Crystal  Symmetry  Functional  Electron effective mass [m_e]
C32H28Br4NiN6O2  P-1  ML-r2SCAN+rVV10  9.0
monoclinic Cs3IrNaO4  No. 15  ML-r2SCAN  19.2
monoclinic C10H8Br4N2Au  No. 14  ML-r2SCAN+rVV10  4.2
(SCl3)(ICl4)  P21/c  ML-r2SCAN+rVV10  3.5